Surrogate-model predictions

{"compound": "cubic CoGa(110)/B2 YAg(110) interface", "method": "surrogate r²SCAN+rVV10", "work of separation [J/m²]": 2.84}
{"compound": "I4/mcm Ir3Si(110) on Cmce Bi2TeO6(010)", "method": "surrogate r²SCAN+rVV10", "remark": "this method failed a lab check: work of separation", "work of separation [J/m²]": 2.77}